Within ML-HSE06, a Ho substitutional on Pb in monoclinic Pb$_{3}$GeO$_{5}$ (P2$_{1}$) (remark: further charges may be stable; 4f levels left out) is found to have a (0/+) defect level above the top of the valence band of 3.21 eV. Within ML-r2SCAN, the (110) face of orthorhombic Mn-Ni-Al compound Mn$_{5}$Ni$_{6}$Al (Immm) is found to have a DFT-r2SCAN adsorption energy of atomic oxygen of -1.08 eV. Within ML-r2SCAN, Fe$_{0.51}$B$_{0.25}$Co$_{0.24}$ amorphous alloy (remark: a learned potential made the glass) is found to have a ΔE$_{f}$ of -0.01 eV/atom. The (111) surface of LiNa2CrF6 (Fm-3m) was studied in ML-r2SCAN, where its ionisation energy equals 4.84 eV. Within ML-r2SCAN, tetragonal Ti$_{5}$TlSb$_{2}$ (titanium thallium antimonide) (P$\bar{4}$m2) is found to have a compression modulus of 114 GPa. WPt3 (P63/mmc) was studied in ML-PBEsol + spin-orbit coupling, where its resistivity ρ at 300 K equals 44.2 uOhm cm. Within ML-r2SCAN on a learned potential's paths, N vacancy hopping in cubic AlSi$_{3}$N$_{4}$ (Pm$\bar{3}$m) (path: the easiest) is found to have a migration barrier of 2.42 eV. Within ML-r2SCAN+rVV10, polar orthorhombic hafnia-structured HfO$_{2}$(100) covered by Ga(010) (remark: this method failed a lab check) is found to have a separation work of 0.88 J/m². Within ML-r2SCAN, NaLiRh5AgAu4In20 (Cm) is found to have a shear modulus of 29.0 GPa. triclinic KCa$_{2}$AgC$_{3}$O$_{9}$ (P$\bar{1}$) was studied in ML-PBE0 (remark: without LO-TO splitting), where its highest optical phonon frequency at Γ equals 1566 cm-1. monoclinic CaGa$_{4}$O$_{7}$(20$\bar{1}$) covered by orthorhombic FeSe$_{2}$(010) was studied in ML-r2SCAN+rVV10 (remark: this method failed a lab check), where its ideal work of separation (W$_{sep}$) equals 0.87 J/m². Within ML-r2SCAN+rVV10 with HSE06 band edges, I4/mmm Sr4As2O(001) on Fm-3m KCl(100) is found to have a hole barrier from Sr$_{4}$As$_{2}$O into KCl of 4.16 eV. Within ML-r2SCAN, tetragonal Hf$_{12}$Mg$_{3}$In$_{4}$Ge$_{9}$Rh$_{4}$ (P$\bar{4}$2m) is found to have a shear modulus of 65 GPa. tetragonal Ti-In compound Ti$_{4}$In$_{3}$ (I4/mmm) was studied in ML-r2SCAN, where its resistivity ρ at 300 K equals 43.1 uOhm cm. Within ML-r2SCAN, monoclinic In$_{3}$Ni$_{4}$N$_{8}$ (indium nickel nitride) (C2/m) is found to have a bare plasma frequency ω$_{pl}$ of 2.01 eV. Ba3AlP3 (P21/c) was studied in ML-r2SCAN and r2SCAN+rVV10, where its ε(0) equals 19.1. Within ML-r2SCAN+rVV10, Ccce AuSn4(001) on P-3m1 SiSe2(0001) (remark: this method failed a lab check) is found to have an ideal work of separation (W$_{sep}$) of 0.45 J/m². tetragonal InGaP$_{2}$(100) [zincblende (110)] covered by W(110) (Im$\bar{3}$m) was studied in ML-r2SCAN+rVV10 (remark: this method failed a lab check), where its ideal work of separation (W$_{sep}$) equals 3.07 J/m². amorphous Si87Co13 oxide was studied in ML-r2SCAN+rVV10 (remark: a learned potential made the glass), where its material density equals 2.44 g/cm^3. Within ML-r2SCAN+rVV10 with HSE06 band edges, a tetragonal Hf$_{2}$Ge(101) contact to cubic Ho$_{2}$O$_{3}$(110) (remark: this method failed a lab check; 4f levels left out) is found to have a φ$_{Bn}$ of 1.23 eV. Within ML-r2SCAN, amorphous Zr43Ti37Hf13Y7 oxide (remark: a learned potential made the glass) is found to have a dielectric constant κ (static) of 24.5. the Fe(110)/1L-GeS junction was studied in ML-r2SCAN+rVV10, where its unrelaxed work of separation W$_{sep}$ equals 3.27 J/m². monoclinic FeSn$_{2}$(CO)$_{6}$ (C2) was studied in ML-r2SCAN+rVV10, where its m$_{e}$* equals 3.0 mₑ. Within ML-r2SCAN, orthorhombic Hf$_{4}$Tl$_{4}$PdPt$_{3}$Au$_{4}$ (Cmcm) is found to have a compression modulus of 113 GPa.